Estimates for ideal, clean interfaces

1. film of Na(110) on V-terminated 211 MAX-type V2AlC(0001): ML-r2SCAN+rVV10 (remark: this method has passed no lab check, and failed one on pairs that react) interfacial cleavage energy 1.49 J m-2
2. Cu(110)/CaAl4O7(100): ML-r2SCAN+rVV10 (remark: this method failed a lab check: work of separation) work of separation (WoS) 0.86 J m-2